Crystal & Space group & Method & E$_{form}$ [eV per atom] \\
\hline
MgNb$_2$Si & #38 & ML-DFT-r2SCAN & -0.31 \\
HgCu$_2$Nd$_2$ & #127 & ML-DFT-r2SCAN & -0.32 \\
Ga$_2$Na$_3$GeBO$_8$ & #2 & ML-DFT-r2SCAN & -2.13 \\
MoIn$_6$O$_{12}$ & #146 & ML-DFT-r2SCAN & -1.86 \\
Ta3Si & Pm-3n & ML-DFT-r2SCAN & -0.28 \\
NbTaGe$_2$N$_6$ & #8 & ML-DFT-r2SCAN & -0.61 \\
BaNiPuO6 & P21/c & ML-r2SCAN+U & -2.24 \\
OsHfP & #62 & ML-OFR2 & -0.97 \\
ZnZrLa$_2$ & #99 & ML-DFT-r2SCAN & -0.10 \\
AlMg$_2$Y & #123 & ML-DFT-r2SCAN & -0.20 \\
NbZn$_{24}$P$_{15}$O$_{64}$ & #8 & ML-DFT-r2SCAN & -2.09 \\
germanium(II) oxide & #53 & ML-r2SCAN+rVV10 & -1.20 \\